{"formula": "O₉Sc₄Sr₃", "sg": "R3̄m", "case": "oxygen self-interstitial", "xc": "ML-r²SCAN with HSE06 band edges", "remark": "further charges may be stable", "acceptor ionization energy (0/-) [eV]": 1.84}
{"formula": "amorphous Zr0.8Ga0.2Te1.63N0.18 on monolayer MoS2", "xc": "ML-r²SCAN with hybrid band edges", "remark": "a learned potential made the glass; this method failed a lab check", "ΔEc (Zr₀.₈Ga₀.₂Te₁.₆₃N₀.₁₈ relative to MoS₂) [eV]": 1.23}
{"formula": "film of tetragonal Bi₂O₂Se (112) on tetragonal SnO (001)", "xc": "ML-r²SCAN+rVV10 with HSE06 band edges", "ΔEv (Bi₂O₂Se relative to SnO) [eV]": -0.71}
{"formula": "AuInTmY", "sg": "P4mm", "xc": "ML-r2SCAN", "bulk elastic modulus [GPa]": 77}
{"formula": "amorphous Al97Ag3 oxide", "xc": "ML-r²SCAN+rVV10", "remark": "a learned potential made the glass", "energy of formation from the elements [eV/atom]": -3.18}
{"formula": "CrSi₄Ta(312̄) surface", "sg": "C2/m", "xc": "ML-LDA", "surface energy per unit area [J m⁻²]": 2.32}
{"formula": "a-Ti₀.₆Ga₀.₄Te₁.₁N₀.₄₇ deposited on 1L MoSe₂", "xc": "ML-r²SCAN with hybrid band edges", "remark": "a learned potential made the glass; this method failed a lab check", "ΔEc (Ti₀.₆Ga₀.₄Te₁.₁N₀.₄₇ relative to MoSe₂) [eV]": 0.78}
{"formula": "BrF₂Rb₃", "sg": "Immm", "xc": "ML-r²SCAN+rVV10", "electron effective mass [m0]": 0.45}
{"formula": "Ba5In2", "sg": "C2/c", "xc": "ML-r2SCAN", "E_f [eV/atom]": -0.39}
{"formula": "Sr (001) on PbF₂ (111) (fluorite structure)", "xc": "ML-r²SCAN+rVV10", "remark": "this method failed a lab check", "ideal work of separation (W_sep) [J m⁻²]": 1.53}
{"formula": "BiSnTaO6", "sg": "P-31c", "xc": "ML-HSE06", "predicted band-gap energy [eV]": 3.18}
{"formula": "AlGaN₂ (101̄0)–PdSi interface", "xc": "ML-r²SCAN with HSE06 band edges", "remark": "this method failed a lab check", "n-type Schottky barrier [eV]": 1.64}